Estimated by a model fitted to DFT

Calculations on the complex formed by Lu incorporated on the Hf sublattice and N incorporated on the O sublattice in HfO<sub>2</sub> (space group Pca2<sub>1</sub>, no. 29) with surrogate HSE (remark: shallow levels aren't counted) yield a transition level ε(0/−) measured from the VBM of 2.15 eV. Calculations on the complex formed by Be incorporated on the Si sublattice and Sb incorporated on the C sublattice in 4H-CSi with ML-predicted HSE (remark: shallow levels aren't counted) yield a transition level ε(2+/+) measured down from the CBM of 2.91 eV. Calculations on the complex formed by a substitutional Cu atom and a Mn interstitial defect in c-Si with surrogate HSE yield a binding energy E<sub>b</sub> for Fermi energy at mid-gap (positive means attraction) of 2.04 eV. With surrogate HSE, we obtain for the complex formed by Se incorporated on the N sublattice and a Ga vacancy in hexagonal GaN a binding energy E<sub>b</sub> for (Se<sub>N</sub>–V<sub>Ga</sub>)<sup>2-</sup> formed from Se<sub>N</sub><sup>+</sup> + V<sub>Ga</sub><sup>3-</sup> (positive means attraction) of 3.13 eV. Calculations on the complex formed by Mn incorporated on the Zr sublattice and P incorporated on the Si sublattice in zircon-type O<sub>4</sub>SiZr with ML-HSE yield a binding energy E<sub>b</sub> for (Mn<sub>Zr</sub>–P<sub>Si</sub>)<sup>3-</sup> formed from Mn<sub>Zr</sub><sup>2-</sup> + P<sub>Si</sub><sup>-</sup> (positive means attraction) of -0.11 eV. Calculations on the complex formed by Ta incorporated on the Al sublattice and Zr incorporated on the Al sublattice in wurtzite AlN (space group P6<sub>3</sub>mc, no. 186) with estimated HSE yield a binding energy E<sub>b</sub> for (Ta<sub>Al</sub>–Zr<sub>Al</sub>)<sup>2+</sup> formed from Ta<sub>Al</sub><sup>+</sup> + Zr<sub>Al</sub><sup>+</sup> (positive means attraction) of -0.17 eV. Calculations on Sr on Si's site next to interstitial H in α-quartz SiO2 (space group P3221) with ML-HSE yield a binding energy E<sub>b</sub> for Fermi energy at the conduction band edge (positive means attraction) of -0.98 eV. With ML-r²SCAN, we obtain for Y diffusing interstitially in HfO<sub>4</sub>Si (space group I4<sub>1</sub>/amd, no. 141) (zircon-type, 1+ charge state) a migration barrier of 0.32 eV. Calculations on Sr migration by the vacancy mechanism in Ga2O3 (space group C2/m) (β-phase, on Ga's site, paired with a vacancy of Ga, charge -4) with ML-predicted r²SCAN yield a migration barrier of 2.39 eV. With ML-HSE, we obtain for Fe on Al's site next to interstitial Co in theta-Al2O3 (space group C2/m) a binding energy E<sub>b</sub> for Fermi energy at the conduction band edge (positive means attraction) of 0.76 eV. Calculations on the complex formed by In incorporated on the Zr sublattice and Si incorporated on the O sublattice in monoclinic O<sub>2</sub>Zr with estimated HSE (remark: shallow levels aren't counted) yield a transition level ε(−/2−) measured from the VBM of 3.47 eV. Calculations on the complex formed by Sn incorporated on the Ga sublattice and a Cu interstitial defect in zinc-blende AsGa (space group F-43m, no. 216) with surrogate HSE yield a binding energy E<sub>b</sub> for Fermi energy at the conduction band edge (positive means attraction) of 0.5 eV. Calculations on the complex formed by Lu incorporated on the W sublattice and O incorporated on the Se sublattice in 2H-Se<sub>2</sub>W (space group P6<sub>3</sub>/mmc, no. 194) with ML-HSE (remark: shallow levels aren't counted) yield a transition level ε(0/−) measured from the VBM of 0.28 eV.